* La3Ti3NbBi2O16 (P-1): ML-r²SCAN shear elastic modulus 62 GPa
* Mg(HSO4)2·H2O (P21/c): ML-r²SCAN+rVV10 shear elastic modulus 23.5 GPa